Machine-learning estimates, not calculations

When a N–N defect pair (N_O–N_O) in monoclinic HfO2 (P2_1/c, #14) is calculated with surrogate HSE06 (remark: shallow levels aren't counted), the transition level ε(4+/6+) measured from the VBM is 0.49 eV.